Estimates, from a fitted model

Columns: ML-estimated band gap [eV]; ML-estimated formation energy [eV/atom]
monoclinic Zn$_{4}$Ni$_{5}$Te$_{3}$O$_{18}$ (#5): 2.9, -1.45
Cu1.8048Mn0.1152O0.96N0.12: 2.0, -0.59
Na$_{0.9}$Li$_{0.1}$B$_{3}$P$_{2}$S$_{10}$: 3.4, -0.56
CsK$_{1.6}$Na$_{0.4}$Sb: 1.0, -0.55
Sr$_{5}$Ag$_{2}$Sn$_{2}$S$_{10}$: 2.3, -1.46
LiZr$_{2}$BiSe$_{6}$: 0.9, -1.17
RbBaLa$_{3}$Se$_{4}$S$_{2}$: 2.6, -2.26
orthorhombic Bi$_{4}$Se$_{5}$Cl$_{2}$ (#62): 1.1, -0.49
rhombohedral Li$_{3}$B$_{6}$ClO$_{10}$ (#160): 7.5, -2.64
Dy$_{3}$AgPbSe$_{7}$: 1.5, -1.42
La$_{3}$Ag$_{0.82}$Ge$_{0.75}$Sn$_{0.25}$S$_{7}$: 2.5, -1.76
Ag$_{2}$HgGeSe$_{4}$: 1.0, -0.23
BaPdI$_{3.9}$Br$_{0.1}$O$_{12}$: 2.0, -0.76
Li0.3Ag2.7TeIO4: 2.4, -0.73
Mn2Cu0.85Zn0.15O4: 1.3, -1.73
Pb9Se15As4: 0.70, -0.35
InSCl: 3.3, -1.04
Si2S3: 3.2, -0.73
Mn0.19Sb0.81O2: 2.6, -1.64
Cs2Pb(SeO4)2: 4.1, -1.35
GeTeO$_{4}$: 4.3, -1.50
NaYbSe$_{1.6}$S$_{0.4}$: 2.0, -1.82
Cu$_{3}$TeS$_{3}$F: 1.5, -0.46
CdSi2(SN)2: 3.6, -0.89
As$_{1.7}$V$_{0.3}$O$_{3}$: 2.3, -1.54
In$_{0.9}$Ga$_{0.1}$N: 1.1, -0.14
Cu2.1Zn1.04Ge0.48Si0.48Te0.02Se3.98: 1.6, -0.48
NaPb$_{0.85}$Te$_{0.15}$Cl$_{3}$: 3.1, -1.49
Ge$_{0.18}$Pb$_{0.82}$Se: 0.28, -0.45
Li$_{0.8}$Cs$_{0.2}$InSe$_{2}$: 2.5, -1.01
BaCu2Ge0.48Sn0.52Se4: 1.6, -0.84
Zn$_{0.94}$Mn$_{0.06}$S: 3.5, -1.04